{"formula": "stack of two PtTeS monolayers", "xc": "ML-r2SCAN+rVV10", "remark": "this method failed a lab check", "work of separation [J/m²]": 0.359}
{"formula": "NbH2 on AlN(0001)", "xc": "ML-r2SCAN with HSE06 band edges", "remark": "this method failed a lab check", "electron barrier [eV]": 1.75}
{"formula": "β-Ga2O3(001) covered by MoRh3", "xc": "ML-r²SCAN", "interface energy [J/m²]": 2.22}
{"formula": "CaScAgTeSe2", "sg": "Cmcm", "xc": "ML-r2SCAN+rVV10", "estimated band gap [eV]": 0.73}
{"formula": "Cs5Sc5Te2Pd7PtSe19", "sg": "Pm", "xc": "ML-r2SCAN+rVV10", "energy of formation [eV/atom]": -1.12}
{"formula": "Na2SiS3", "sg": "No. 144", "xc": "ML-HSE", "estimated band gap [eV]": 4.03}
{"formula": "film of crystalline HfN on a-HfO2", "xc": "ML-r²SCAN", "remark": "a learned potential made the glass; this method failed a lab check", "effective work function [eV]": 3.55}
{"formula": "Rb2AgCaCl5", "sg": "No. 36", "xc": "ML-r2SCAN+rVV10", "mean electron mass [m_e]": 0.51}